# Neural-network predictions for known or invented materials

ML-DFT-r2SCAN run on MnTbIr2 in P4/mmm, (100) surface finished: surface energy per unit area = 1.96 J m-2
ML-r²SCAN+rVV10 run on Fm-3m Pt(110) on I4/mmm KrF2(112) (remark: this method failed a lab check) finished: ideal work of separation (W_sep) = 2.05 J m-2
ML-r²SCAN+rVV10 run on interface between Mo(110) and HfSi(210) (remark: this method failed a lab check) finished: separation work = 4.09 J m-2
ML-r²SCAN+rVV10 run on rhombohedral Sb in R-3m, #166, dilute limit of Mo doping finished: impurity solution energy relative to its pure element = 2.26 eV
ML-DFT-r2SCAN run on tetragonal NiCuLuPrSb₄ in I4/mmm, #139 finished: resistivity ρ at 300 K = 27.7 μΩ-cm
ML-r²SCAN+rVV10 with HSE06 band edges run on P-4m2 InGaSb₂(100) [zincblende (110)] contacted by Pnma Co₂Si(001) (remark: this method failed a lab check) finished: n-type barrier height = -0.14 eV
ML-r²SCAN+rVV10 with HSE06 band edges run on I4/mmm Sr₂TiO₄(001) contacted by Pm-3n Cr₃Si(100) (remark: this method failed a lab check) finished: n-type barrier height = 0.11 eV
ML-r²SCAN with HSE06 band edges run on orthorhombic BeMg₃S₄ in Pmn2₁, #31, S antisite on the Be site (SBe) (remark: further charges may be stable) finished: (0/+) thermodynamic transition level above the valence band edge = 1.13 eV
ML-r²SCAN+rVV10 run on a-Zr₀.₄₇Si₀.₃₃La₀.₂O₁.₉ (remark: a learned potential made the glass) finished: formation energy = -3.47 eV atom⁻¹
ML-DFT-HSE06 run on monoclinic SiSeS in C2/m, #12, Sn replacing S (SnS) (remark: further charges may be stable) finished: (-/0) thermodynamic transition level above the valence band edge = 2.41 eV
ML-r²SCAN+rVV10 run on monoclinic C₇H₁₉Cl₂IrOV₂ in Pc, #7 finished: formation energy per atom = -0.36 eV atom⁻¹
ML-r²SCAN+rVV10 with HSE06 band edges run on Pnma SnS(100) on P42/mmc PtS(101) finished: valence band offset E_v(SnS) − E_v(PtS) = 0.16 eV
ML-DFT-r2SCAN run on orthorhombic GaIrSc in Pnma, #62 finished: bulk elastic modulus = 147 GPa
ML-DFT-r2SCAN run on a-Ge₀.₈₆Y₀.₀₉La₀.₀₅Ox (remark: a learned potential made the glass) finished: static relative permittivity = 8.3
ML-r²SCAN+rVV10 run on amorphous silicon aluminum oxynitride (Si₀.₆₁Al₀.₃₉O₀.₃₁₄N₀.₉₉₄) (remark: a learned potential made the glass) finished: formation energy = -1.59 eV atom⁻¹
ML-DFT-HSE06 run on orthorhombic Ta₂CoSrN₄ in Cmcm, #63 finished: predicted bandgap = 0.00 eV
ML-r²SCAN+rVV10 run on (010)-oriented orthorhombic Tc₂Tl₇AsS₄Cl₁₀ surface in Amm2, #38 finished: ionization potential (IP) = 5.81 eV
ML-DFT-r2SCAN run on (11-22)-oriented hexagonal ScCl₃ surface in P6₃/mmc, #194 finished: ionization potential (IP) = 7.97 eV
an ML model of a dielectric-dependent hybrid + spin-orbit coupling run on Y₀.₅Bi₀.₅ScO₃–PbTiO₃ heterointerface, pseudomorphic on KTaO₃(001) (remark: this method failed a lab check) finished: conduction band offset E_c(PbTiO₃) − E_c(Y₀.₅Bi₀.₅ScO₃) = -1.67 eV
ML-DFT-r2SCAN run on Sr2NiZn2 in C2/m finished: formation energy per atom = -0.15 eV atom⁻¹
ML-r²SCAN with HSE06 band edges run on rhombohedral InF₃ in R-3c, #167, Ir interstitial (Irᵢ), in the growth limit that most favours this defect (remark: further charges may be stable) finished: formation energy with the Fermi level at midgap = 1.44 eV
ML-DFT-HSE06 run on (131)-oriented monoclinic Sr₄OTe₃ surface in C2/m, #12, from the bulk band edges finished: ionization potential (IP) = 4.59 eV
ML-DFT-r2SCAN run on tetragonal FCrO₅ in P4/mmm, #123 finished: formation energy per atom = -0.99 eV atom⁻¹
ML-r²SCAN+rVV10 run on monoclinic Cu₉V₈TlSe₂₀ in Cm, #8, at a temperature of 300 K finished: isotopically pure lattice thermal conductivity = 0.90 W/(m·K)